crystal & symmetry & functional & bare plasma frequency ω$_{pl}$ [eV] \\
\hline
NiPt$_5$Ag$_2$ intermetallic & I4/mmm & ML-r²SCAN & 4.56 \\
Sb$_{16}$P$_2$Se$_{15}$ & P-62m & ML-r²SCAN & 0.87 \\
Y2RhPtIn4 & Amm2 & ML-r²SCAN & 3.99 \\
molybdenum arsenide (MoAs$_3$) & Pm-3m & ML-r²SCAN & 6.21 \\
calcium ruthenium gold silicide (Ca$_2$Ru$_3$AuSi$_4$) & P-4m2 & ML-r²SCAN & 3.85 \\
Hf$_3$CoIn intermetallic & P2$_1$/m & ML-r²SCAN & 2.22 \\
cesium iridium oxide (Cs$_4$IrO$_6$) & R-3c & ML-r²SCAN & 0.40 \\
In$_9$Ga$_3$Ni$_8$Au$_4$ intermetallic & P4/mmm & ML-r²SCAN & 5.20 \\
La$_2$MgBi$_2$ intermetallic & I4/mmm & ML-r²SCAN & 2.44 \\
Fe$_2$Zn$_2$Mn$_2$AsPN$_2$ & P4/mmm & ML-r²SCAN & 2.26 \\
Sc$_7$Ir$_3$ intermetallic & C2/m & ML-r²SCAN & 1.92 \\
Np$_8$InCo$_3$Pd$_8$ intermetallic & P-1 & ML-r²SCAN & 1.68 \\
scandium rhodium germanide (Sc$_2$RhGe$_3$) & Cm & ML-r²SCAN & 3.42 \\
Ba$_2$RhPd$_3$In$_4$ intermetallic & P-4m2 & ML-r²SCAN & 3.97 \\
La$_5$RhSn$_2$ intermetallic & Pbam & ML-r²SCAN & 1.76 \\
Ti8Ga2C3N3 & P4/mmm & ML-r²SCAN & 2.63 \\